ML estimates for known or invented materials.

* I41md TaP(101) on Fm-3m Li2Te(111), fit 2: ML-r2SCAN+rVV10 with HSE06 band edges (remark: this method failed a lab check) electron Schottky barrier 1.33 eV
* I4/mcm Pt3Ge(101) on I41/a BaWO4(112), fit 3: ML-r2SCAN+rVV10 with HSE06 band edges (remark: this method failed a lab check) electron Schottky barrier 2.47 eV
* CoSn2 (110)/TlInTe2 (110) stack, coincidence cell 2: ML-r2SCAN+rVV10 with HSE06 band edges (remark: this method failed a lab check) electron Schottky barrier 0.30 eV
* ScSe (100)/BAs (111)B stack: ML-r2SCAN+rVV10 with HSE06 band edges (remark: this method failed a lab check) electron Schottky barrier 1.50 eV
* Fm-3m LaBi(100) on Fm-3m SnTe(100): ML-r2SCAN+rVV10 with HSE06 band edges (remark: this method failed a lab check) electron Schottky barrier 0.32 eV
* HfTe3 (001)/RbLuO2 (10-14) stack: ML-r2SCAN+rVV10 with HSE06 band edges (remark: this method failed a lab check) electron Schottky barrier 4.28 eV
* WN (10-10)/As2Te3 (001) stack: ML-r2SCAN+rVV10 with HSE06 band edges (remark: this method failed a lab check) electron Schottky barrier 0.42 eV
* HfB2 (0001)/KCuO2 (110) stack: ML-r2SCAN+rVV10 with HSE06 band edges (remark: this method failed a lab check) electron Schottky barrier 0.57 eV
* Sm (0001)/PtO2 (010) stack: ML-r2SCAN+rVV10 with HSE06 band edges (remark: this method failed a lab check; 4f levels left out) electron Schottky barrier 0.86 eV
* Fe (100)/ZnS (100) [Fm-3m] stack: ML-r2SCAN+rVV10 with HSE06 band edges (remark: this method failed a lab check) electron Schottky barrier 0.09 eV
* β-W (111)/cubic GeTe (100) stack: ML-r2SCAN+rVV10 with HSE06 band edges (remark: this method failed a lab check) electron Schottky barrier 0.39 eV
* hexagonal C (0001)/Bi2Te2S (0001) stack: ML-r2SCAN+rVV10 with HSE06 band edges (remark: this method failed a lab check) electron Schottky barrier -0.52 eV
* C2/c Cu6Sn5(110) on Pnma ThS2(001): ML-r2SCAN+rVV10 with HSE06 band edges (remark: this method failed a lab check) electron Schottky barrier 0.25 eV
* Gd2BiO2 (001)/SnSe (010) [Cmcm] stack: ML-r2SCAN+rVV10 with HSE06 band edges (remark: this method failed a lab check; 4f levels left out) electron Schottky barrier -0.17 eV
* hexagonal Co (10-11)/SrCuAs (10-12) stack: ML-r2SCAN+rVV10 with HSE06 band edges (remark: this method failed a lab check) electron Schottky barrier 0.47 eV
* LiPd (0001)/PbSe (100) stack: ML-r2SCAN+rVV10 with HSE06 band edges (remark: this method failed a lab check) electron Schottky barrier -0.16 eV
* LiZn (100)/Y2O3 (110) stack: ML-r2SCAN+rVV10 with HSE06 band edges (remark: this method failed a lab check) electron Schottky barrier 1.38 eV
* Pnma Ni2Si(001) on C2/m In2Ge2O7(010): ML-r2SCAN+rVV10 with HSE06 band edges (remark: this method failed a lab check) electron Schottky barrier 0.21 eV
* Zr3Al3C5 (0001)/Sb2Te3 (0001) stack: ML-r2SCAN+rVV10 with HSE06 band edges (remark: this method failed a lab check) electron Schottky barrier -0.31 eV
* LaTe (100)/GeF2 (101) stack: ML-r2SCAN+rVV10 with HSE06 band edges (remark: this method failed a lab check) electron Schottky barrier 1.19 eV
* SrTl (111)/cubic C (100) stack: ML-r2SCAN+rVV10 with HSE06 band edges (remark: this method failed a lab check) electron Schottky barrier 4.29 eV
* Nb (110)/hexagonal MoS2 (0001) stack: ML-r2SCAN+rVV10 with HSE06 band edges (remark: this method failed a lab check) electron Schottky barrier 0.67 eV
* Rh (111)/Cu2GeSe3 (010) stack: ML-r2SCAN+rVV10 with HSE06 band edges (remark: this method failed a lab check) electron Schottky barrier -0.15 eV
* Au (110)/Ta2O5 (001) stack: ML-r2SCAN+rVV10 with HSE06 band edges (remark: this method failed a lab check) electron Schottky barrier 0.67 eV
* Ti2O3 (11-20)/InSe (0001) [P63/mmc] stack: ML-r2SCAN+rVV10 with HSE06 band edges (remark: this method failed a lab check) electron Schottky barrier -0.27 eV
* Fe4N (110)/Li2Te (110) stack, coincidence cell 3: ML-r2SCAN+rVV10 with HSE06 band edges (remark: this method failed a lab check) electron Schottky barrier 1.23 eV
* Fe2B (001)/BaZrN2 (001) stack: ML-r2SCAN+rVV10 with HSE06 band edges (remark: this method failed a lab check) electron Schottky barrier 0.82 eV
* Pm-3m LaPb3(100) on Fm-3m CaS(100): ML-r2SCAN+rVV10 with HSE06 band edges (remark: this method failed a lab check) electron Schottky barrier 0.54 eV
* Ni3Ge (110)/YOF (0001) stack: ML-r2SCAN+rVV10 with HSE06 band edges (remark: this method failed a lab check) electron Schottky barrier 2.70 eV
* MoN (10-10)/ZnSe (110) stack: ML-r2SCAN+rVV10 with HSE06 band edges (remark: this method failed a lab check) electron Schottky barrier 0.63 eV
* Hf3AlN (001)/Li2S (111) stack: ML-r2SCAN+rVV10 with HSE06 band edges (remark: this method failed a lab check) electron Schottky barrier 0.86 eV
* Im-3m Li(100) on Pmc21 AlInN2(010) [wurtzite (10-10)]: ML-r2SCAN+rVV10 with HSE06 band edges (remark: this method failed a lab check) electron Schottky barrier 0.66 eV